## Cr$_{3}$V/alumina gate stack, interfacial oxygen 4.5 nm⁻²
ML-r2SCAN results
remark: a learned potential made the glass; this method failed a lab check
effective work function: 4.4 eV

## crystalline NbTiMo2 on amorphous HfO2
ML-r2SCAN results
remark: a learned potential made the glass; this method failed a lab check
effective work function: 3.8 eV

## LaSr on amorphous Al2O3 with 2 O/nm² between them
ML-r2SCAN results
remark: a learned potential made the glass; this method failed a lab check
effective work function: 3.2 eV

## crystalline Hf$_{3}$Cu/zirconia gate stack, interfacial oxygen 4.5 nm⁻²
ML-r2SCAN results
remark: a learned potential made the glass; this method failed a lab check
effective work function: 3.6 eV

## Mg$_{3}$Ti/hafnium oxide gate stack
ML-r2SCAN results
remark: a learned potential made the glass; this method failed a lab check
effective work function: 3.3 eV

## crystalline TiPtC$_{2}$/zirconia gate stack
ML-r2SCAN results
remark: a learned potential made the glass; this method failed a lab check
effective work function: 4.4 eV

## Ir$_{3}$C/zirconia gate stack, interfacial oxygen 4.5 nm⁻²
ML-r2SCAN results
remark: a learned potential made the glass; this method failed a lab check
effective work function: 5.2 eV

## crystalline Nb$_{3}$TiC$_{4}$/zirconia gate stack
ML-r2SCAN results
remark: a learned potential made the glass; this method failed a lab check
effective work function: 4.1 eV

## MgSi$_{3}$/zirconia gate stack, interfacial oxygen 2 nm⁻²
ML-r2SCAN results
remark: a learned potential made the glass; this method failed a lab check
effective work function: 3.6 eV

## AuY/hafnium oxide gate stack
ML-r2SCAN results
remark: a learned potential made the glass; this method failed a lab check
effective work function: 3.4 eV

## crystalline Nb$_{3}$YN$_{4}$/alumina gate stack, interfacial oxygen 4.5 nm⁻²
ML-r2SCAN results
remark: a learned potential made the glass; this method failed a lab check
effective work function: 4.9 eV

## Zr$_{3}$Pb/alumina gate stack
ML-r2SCAN results
remark: a learned potential made the glass; this method failed a lab check
effective work function: 3.8 eV

## crystalline Cu$_{3}$Ni/zirconia gate stack
ML-r2SCAN results
remark: a learned potential made the glass; this method failed a lab check
effective work function: 4.4 eV

## crystalline Zr$_{3}$TaN$_{4}$/zirconia gate stack
ML-r2SCAN results
remark: a learned potential made the glass; this method failed a lab check
effective work function: 3.7 eV

## crystalline NbRu/hafnium oxide gate stack, interfacial oxygen 2 nm⁻²
ML-r2SCAN results
remark: a learned potential made the glass; this method failed a lab check
effective work function: 4.2 eV

## crystalline Mo$_{3}$LuC$_{4}$/hafnium oxide gate stack
ML-r2SCAN results
remark: a learned potential made the glass; this method failed a lab check
effective work function: 4.1 eV